Neural-network predictions (not first-principles results)

a HfRu/Ge (110) Schottky junction was studied in ML-r²SCAN with HSE06 band edges (remark: this method failed a lab check), where its barrier height Φ_Bn equals 0.48 eV.
Within ML-r²SCAN with HSE06 band edges, a Pd3B/ZnTe (001) Schottky junction (remark: this method failed a lab check) is found to have a barrier height Φ_Bn of 1.26 eV.